Estimated by a model fitted to DFT

When I4/mcm W5Si3(100) on Cmc21 WP2(010) is calculated with surrogate r2SCAN+rVV10, the work of separation W_sep is 2.4 J/m2.
When C(0001) [P6_3/mmc] on a Nb2Se(001) [C2/m] substrate is calculated with surrogate r2SCAN+rVV10, the work of separation W_sep is 0.4 J/m2.